Estimates, from a fitted model

For each compound: ML-estimated phonon thermal conductivity [W/(m K)]; ML-estimated average atomic volume [Å³]; ML-estimated Debye temperature [kelvins]; ML-estimated thermal conductivity [W/(m K)]; ML-estimated heat of formation [eV/atom]
SmCoSn: 3.49 21.0 276 2.25 -0.55
CeSn12Os4: 1.55 22.0 253 3.26 -0.18
Sn0.99Ti0.017Zr0.003Te: 2.13 31.6 196 2.59 -0.31
Si2.98Ge0.02N4: 115 10.46 980 54 -1.22
Cu3GeAs7 (P2_1/m): 3.37 19.95 289 2.70 -0.07
Rb3AlAs2: 0.71 35.1 156 0.89 -0.64
BaFeOs: 4.09 23.1 156 4.10 0.13
Ag0.9InCd0.1Se2: 0.371 26.5 168 0.67 -0.47
KFeAs: 4.01 23.4 242 4.98 -0.40
La0.091Ce0.819Fe4Sb11.97 (Im-3): 1.47 22.3 303 1.94 -0.23
Cr0.95Sb0.05GeTe3: 1.92 27.7 197 1.52 -0.28
SnBi4S7: 0.97 25.1 204 0.77 -0.36
Ag2SnHgTe4: 0.51 32.4 148 0.80 -0.15
Ho3Ga6Sb5: 2.57 24.3 238 16.7 -0.60
TlCoS2: 3.74 19.85 213 2.40 -0.44
Ba5Al2Sb6: 0.79 36.6 190 0.92 -1.00